Machine-learning estimates, not calculations

When barium in place of one silicon atom next to a Nb_Si substitution in alpha-quartz SiO2 is calculated with ML-estimated HSE06 (remark: shallow levels aren't counted), the -1/-2 level relative to the VBM is 6.3 eV.
When Mn_Ga with a neighbouring V_Ga, q = -1 in wurtzite GaN is calculated with ML-HSE06, the migration barrier is 2.7 eV.
When a nearest-neighbor pair of interstitial O and an extra, interstitial Mn atom in cubic Y2O3 (Ia-3) is calculated with ML-estimated HSE06 (remark: shallow levels aren't counted), the -1/-2 thermodynamic level (from VBM) is 4.29 eV.
When Mg at an Al site next to Mn on the Al site in corundum (Al2O3) is calculated with ML-estimated HSE06 (remark: shallow levels aren't counted), the depth of the 0/-1 level below the CBM is 5.43 eV.
When Cu on Ga's site next to Re on Ga's site in zinc-blende GaAs is calculated with ML-estimated HSE06 (remark: shallow levels aren't counted), the ε(0/-1) measured down from the conduction band edge is 0.63 eV.
When a nearest-neighbor pair of an extra, interstitial Ga atom and Na on the In site in InGaZnO4 (P2/m) (an ordered alloy) is calculated with ML-estimated HSE06, the binding energy associated with Na_In(-2) + Ga_i(+3) → Na_In–Ga_i(+1) is 3.94 eV.
When Te at a site normally held by Si adjacent to Ti on the Si sublattice in 4H-SiC (P63mc) is calculated with ML-predicted HSE06, the binding energy (positive if they attract) (Te_Si(0) + Ti_Si(0) → Te_Si–Ti_Si(0)) is 0.39 eV.
When the Bi_Ge-K_i pair in diamond-cubic Ge (Fd-3m) is calculated with ML-estimated HSE06, the binding energy (positive if they attract) (Fermi level at the valence band's top) is -0.24 eV.
When Re on the Al site paired with a Al vacancy, q = +1 in AlAs (F-43m) (zinc-blende) is calculated with surrogate r2SCAN, the energy barrier for diffusion (excluding formation) is 2.39 eV.
When diffusing Re interstitials [0] in C (diamond-cubic) is calculated with estimated r2SCAN, the energy barrier for diffusion (excluding formation) is 3.06 eV.
We ran ML-predicted HSE06 on the first-neighbour pair formed by the Ni_i defect and one Cl atom in an interstitial position in bixbyite In2O3 (remark: shallow levels aren't counted) and found that its ε(+2/+1) measured down from the conduction band edge is 0.6 eV.
When interstitial Ti atoms in the +4 charge state in orthorhombic Si2N2O is calculated with estimated HSE06, the migration barrier is 1.25 eV.
We ran ML-predicted HSE06 on the Sc_W-Li_i complex in 2H-WS2 (P63/mmc) and found that its binding energy (positive if they attract) (Sc_W(-1) + Li_i(+1) → Sc_W–Li_i(0)) is 0.62 eV.
When the first-neighbour pair formed by one Al atom in place of a host In atom and the W_In substitutional defect in zinc-blende InP is calculated with estimated HSE06, the Fermi-level-dependent binding energy at the conduction band's bottom is -0.03 eV.
We ran ML-predicted HSE06 on the 1NN complex of an interstitial Ni atom with the Zr-on-Si substitution in hafnon (HfSiO4) and found that its reaction energy gain for Zr_Si(0) + Ni_i(0) → Zr_Si–Ni_i(0) is 0.39 eV.
When a Cl_S substitution next to a Cu atom at an interstitial site in bulk 2H-MoS2 is calculated with ML-HSE06, the charge-neutral pair binding energy is 0.46 eV.